Estimates, from a fitted model

# ML-estimated fundamental gap [eV]
Na3Al0.96Ga0.04P2: 1.87
PdBr4 (Pa-3): 1.18
Cu2Zn0.01Cd0.99GeTeSe3: 1.15
Ba0.3Cd0.7Tm2Te4: 1.20
BaHf(VO4)2: 3.00
CsPd2Cl0.75Br4.25: 1.70
CsSnCl2.14Br0.86: 2.42
CsGdZnO3: 4.60